# Predictions of a model fitted to DFT for materials that may not exist (not first-principles results)

[ML-r²SCAN+rVV10] monoclinic Sr4GeI4 [C2/m, No. 12]: electron effective mass = 0.44 electron masses
[ML-r2SCAN] SnGeSiO6 [P312]: electron effective mass = 0.30 electron masses
[ML-r2SCAN] tetragonal Sr3AlSbO7 [I4mm, No. 107]: electron effective mass = 0.44 electron masses
[ML-r²SCAN+rVV10] monoclinic Ge16H16FVO3 [P2_1, No. 4]: electron effective mass = 5.8 electron masses
[ML-r2SCAN] orthorhombic Li2BeGeS4 [Pna2_1, No. 33]: electron effective mass = 1.08 electron masses
[ML-r²SCAN+rVV10] tetragonal NaTlCl4 [I4_1/a, No. 88]: electron effective mass = 0.62 electron masses
[ML-r²SCAN+rVV10] tetragonal Ba2MgTe2I2 [P-4m2, No. 115]: electron effective mass = 0.46 electron masses
[ML-r2SCAN] monoclinic CaLaWO4F3 [Cc, No. 9]: electron effective mass = 4.4 electron masses
[ML-r²SCAN+rVV10] orthorhombic Sr2InYSe5 [Cmc2_1, No. 36]: electron effective mass = 0.275 electron masses
[ML-r²SCAN+U] rhombohedral Co2FeSbO6 [R3, No. 146]: electron effective mass = 10.0 electron masses
[ML-r2SCAN] monoclinic NaTaBe20Si6O34 [C2, No. 5]: electron effective mass = 4.1 electron masses
[ML-r2SCAN] CsRbHfO3 [C2/c]: electron effective mass = 0.46 electron masses
[ML-HSE06 with spin-orbit coupling where it matters, over all directions] CdFe3GeN5 [C2221], carriers: electrons: electron effective mass = 1.63 electron masses
[ML-r²SCAN+rVV10] orthorhombic BaAg2Te2 [Pnma, No. 62]: electron effective mass = 0.31 electron masses
[ML-r²SCAN+rVV10] monoclinic Ba3CeHf2As3P3 [Cc, No. 9]: electron effective mass = 4.9 electron masses
[ML-r²SCAN+rVV10] SrCdGeSe4 [Ama2]: electron effective mass = 0.47 electron masses